These calculated values have been blurred a little, so none is exact.

With approximate HSE06 (Ansatz, unrelaxed), the shift of the electron barrier for interstitial As in the amorphous film of an a-Ti$_{0.50}$Si$_{0.50}$/Si contact (site 3, 2 Ti and 6 Si neighbors, sample 6) is about 0.0 eV.
Evaluating the shift of the electron barrier for the boron impurity occupying silicon site 1 in plane 2, surrounded by 4 Si, at an amorphous Ni$_{0.50}$Si$_{0.50}$ contact on silicon (sample 2) with approximate r2SCAN (VASP, relaxed) gives about 0.38 eV.
For the Sb-on-Si substitution with 2 Ti, 2 Ge and 2 Si neighbours at the a-Ti$_{0.33}$(Si,Ge)0.67-on-Si$_{0.5}$Ge$_{0.5}$ contact (layer 1, site 2, sample 4), the shift of the electron barrier expected from approximate r2SCAN (VASP, relaxed) is -0.21 eV.
At the approximate r2SCAN (VASP, relaxed, k points: 4) level, the shift of the electron barrier for the arsenic impurity occupying silicon site 4 in plane 4, surrounded by 4 Si, at an amorphous Ti$_{0.50}$Si$_{0.50}$ contact on silicon (sample 9) is -0.18 eV.
In approximate r2SCAN (VASP, relaxed, force limit: 0.01), the shift of the electron barrier associated with the phosphorus impurity occupying silicon site 1 in plane 5, surrounded by 4 Si, at an amorphous Ti$_{0.33}$Si$_{0.67}$ contact on silicon (sample 1) is -0.9 eV.
In the case of the arsenic impurity occupying silicon site 1 in plane 4, surrounded by 4 Si, at an amorphous Mo$_{0.33}$Si$_{0.67}$ contact on silicon (sample 1), the shift of the electron barrier from approximate r2SCAN (Ansatz, on VASP's structure, k points: 4) is about -0.61 eV.
The shift of the electron barrier for a substitutional boron impurity at the a-Ti$_{0.50}$(Si,Ge)0.50-on-Si$_{0.5}$Ge$_{0.5}$ contact (sample 4, atomic plane 2, Si site 1, first shell of 3 Ge and 1 Si), according to approximate HSE06 with spin–orbit coupling, is about 0.06 eV.
Question: For the phosphorus impurity occupying silicon site 1 in plane 3, surrounded by 4 Si, at an amorphous Ti$_{0.33}$Si$_{0.67}$ contact on silicon (sample 2), what is the shift of the electron barrier in approximate HSE06 with spin–orbit coupling? Answer: -0.44 eV.
The short answer is that the approximate HSE06 with spin–orbit coupling (Ansatz) shift of the electron barrier for the in-film Sn-on-Si substitution with 4 Ti and 3 Si neighbours at the a-Ti$_{0.50}$Si$_{0.50}$-on-Si contact (site 10, wide sample 10) is about -0.01 eV.
In approximate HSE06 with spin–orbit coupling, the shift of the electron barrier associated with Sb substituting for Si in atomic layer 1 of the interface between amorphous Ti$_{0.50}$Si$_{0.50}$ and Si (site 1, coordinated by 3 Ti and 3 Si, sample 11) is 0.1 eV.
For interstitial In in the amorphous film of an a-Ti$_{0.50}$Si$_{0.50}$/Si contact (site 2, 1 Ti and 6 Si neighbors, sample 4), approximate r2SCAN (VASP, relaxed, spin orbit: False) gives the shift of the electron barrier as 0.11 eV.
The approximate r2SCAN (VASP, relaxed, k points: 4) data give the shift of the electron barrier for sample 1 of the Si/amorphous Ti$_{0.50}$Si$_{0.50}$ junction with Si replaced by As at site 8 of the film (neighbour shell of 7 Ti and 1 Si) as about -0.01 eV.
For the shift of the electron barrier of sample 1 of the Si/amorphous Ti$_{0.62}$Si$_{0.38}$ junction with Si replaced by As at site 8 of the film (neighbour shell of 6 Ti and 2 Si), approximate r2SCAN (Ansatz, unrelaxed, k points: 2) yields about 0.00 eV.
Approximate r2SCAN (VASP, relaxed) | sample 1 of the interface between amorphous Ti$_{0.62}$(Si,Ge)0.38 and the underlying Si$_{0.5}$Ge$_{0.5}$ with S-for-Ge substitution in the film (site 10, adjacent to 8 Ti and 1 Si) | shift of the electron barrier | about 0.01 eV
Applied to As for Si in plane 2 (site 3, with 4 Si as neighbours) at a contact of amorphous Ni0.50Si0.50 on Si, sample 4, approximate HSE06 with spin–orbit coupling gives the shift of the electron barrier as -0.68 eV.
Here the shift of the electron barrier for In substituting for Si in atomic layer 2 of the interface between amorphous Ti$_{0.50}$Si$_{0.50}$ and Si (site 4, coordinated by 2 Ti and 4 Si, sample 9) is given by approximate r2SCAN (VASP, relaxed) as about 0.10 eV.
As for Sb for Si in plane 4 (site 1, with 4 Si as neighbours) at a contact of amorphous Ni0.50Si0.50 on Si, sample 1, the shift of the electron barrier with approximate r2SCAN (VASP, relaxed) comes out at about -0.67 eV.
